According to ML-r²SCAN, Hf$_3$PdAl$_3$Si$_2$ in P$\bar{6}$2m, No. 189 has a plasma frequency ω$_p$ of 3.1 eV. According to ML-r²SCAN, a-Al$_2$O$_3$ covered by largely disordered HfIr, with 7 O/nm² at the interface (remark: a learned potential made the glass; this method failed a lab check) has an effective work function (EWF) of 4.2 eV. At the ML-HSE06+SOC level, the GaP/InAs$_{1-x}$P$_x$ (x = 0.5625) interface on InP(001) (remark: this method failed a lab check) shows a VBO (first layer − the second layer) of 0.1 eV. At the ML-r2SCAN with HSE06's shift level, amorphous Al76Bi24 oxide (remark: a learned potential made the glass; this method failed a lab check) shows an estimated Tauc gap energy E$_T$ of 4.1 eV. According to ML-r²SCAN, CuAs$_2$O$_6$(31$\bar{1}$) in C2/m, No. 12 (from the bulk band edges) has an ionization potential (IP) of 7.4 eV. At the ML-r2SCAN+rVV10 level, tetragonal TeO$_2$(101) on monoclinic ZrSe$_3$(001) (remark: this method failed a lab check) shows a work of separation W$_{sep}$ of 0.2 J/m2. At the ML-r2SCAN with HSE06's shift level, amorphous MgO–ZrO$_2$–HfO$_2$ (48 mol% MgO, 30 mol% ZrO$_2$, 22 mol% HfO$_2$) (remark: a learned potential made the glass; this method failed a lab check) shows an estimated Tauc gap energy E$_T$ of 5.4 eV. According to an ML model of the study of a defect (r2SCAN+rVV10, against HSE06's band edges), a substitutional arsenic impurity at the tellurium site in Te$_7$O$_6$F$_{30}$ in R$\bar{3}$, No. 148 (remark: further charges may be stable) has an E$_f$(defect) at E$_F$ = (E$_V$ + E$_C$)/2 for the most favorable chemical potentials of 1.8 eV. According to an ML model of a dielectric-dependent hybrid+SOC, the β-AlGaO$_3$/β-(Al$_x$Ga$_{1-x}$)$_2$O$_3$ (x = 0.375) interface on β-Al$_{1.25}$In$_{0.25}$Ga$_{0.5}$O$_3$($\bar{2}$01) (remark: this method failed a lab check) has a CBO (second layer − the first layer) of -0.3 eV. At the ML-r²SCAN level, Ca2RhAl2Sn2 in Immm shows an incompressibility of 61 GPa. According to ML-r2SCAN+rVV10, Cs$_2$ReCl$_6$ in Fm$\bar{3}$m, No. 225 has an electron effective mass of 3 m_0. At the ML-r²SCAN level, Ni and As on each other's sites in Ni$_3$As in I$\bar{4}$, No. 82 (charge: 0) shows a total energy change on exchanging the positions of two nearby atoms of 2.0 eV.